However they are worded, all statements below give machine-learned estimates of the named method's results, not calculations or measurements. Some random noise has been added.

Our ML-estimated HSE06 estimate of the defect binding energy (pair and separate parts all uncharged, positive means bound) for Cr on the Ge sublattice as a nearest neighbour of the B-on-Ge substitution in germanium is 0.48 eV.
Density functional theory with ML-estimated r2SCAN puts the segregation energy per atom (most stable interface position minus a position inside the semiconductor) for the N-on-Si substitution at the plane of contact between Pt2Ge and Si(001) (remark: an idealized interface) at -1.7 eV.
[ML-estimated HSE06] The capture energy (drop in energy on adding one neutral interstitial to the neutral cluster) for one Ru atom in an interstitial position bound to the vacancy-dopant cluster In3V in germanium is 2.35 eV.
The value we adopt for the ML-estimated r2SCAN+rVV10 work of separation (relaxed separated slabs minus the joined interface, per unit area, with the impurity on its preferred side) of the Nb(110)/Mo2C(111) (ζ-Fe2N structure) junction incorporating H at 0.62 monolayer coverage (remark: this method has passed no lab check, and failed one on pairs that react) is about 3.52 J/m2.
For interstitial W in the first coordination shell of Hf substituting for Ge in SiGe, ordered as zinc blende (the real alloy is random), ML-estimated HSE06 gives the neutral-pair binding energy as about 1.1 eV.
We consider the Co(0001)/ThO2(111) (fluorite structure) interface after the addition of 13.7 atoms/nm² of Al (remark: this method failed a lab check: a work of adhesion's change between two substrates), for which the ML-estimated r2SCAN+rVV10 relaxed adhesion energy (work per area to split the interface, minimized over which surface keeps the impurity) is 0.9 J/m².
Next is B-ended aluminium diboride-type NbB2(0001) coated with Be(0001), with Al impurities at 1.2e15 cm⁻² at the boundary (remark: this method has passed no lab check, and failed one on pairs that react), where ML-estimated r2SCAN+rVV10 puts the relaxed separation energy per unit area at 2.86 J/m2.
Modelling CuAu(101) bonded to LaAlO3(10-10) (rhombohedral perovskite structure) with C at a coverage of 0.17 ML in between (remark: not checked against measurements) with ML-estimated r2SCAN, one finds that the relaxed work of separation (cost per unit area of detaching the film, with the impurity on the more favourable face) is about 0.3 J/m².
For the defect binding energy (pair and separate parts all uncharged, positive means bound) for the nearest-neighbour pair of an extra Fe atom between lattice sites and the Cl interstitial in SnO2, the ML-estimated HSE06 value is about 1.54 eV.
Turning to a defect pair in bixbyite In2O3 with Te at a site normally held by O next to a single Ca atom replacing In, the ML-estimated HSE06 neutral-state binding energy amounts to 1.54 eV.
What does ML-estimated r2SCAN give for the work of separation of an overlayer of Rh(111) on rutile-type IrO2(110) with P at 2/3 monolayer coverage at the buried interface (remark: not checked against measurements)? 2.00 J/m2.
Our ML-estimated HSE06 estimate of the neutral-pair binding energy for interstitial Ag as a nearest neighbour of the As_O substitutional defect in θ-Al2O3 is 3.64 eV.
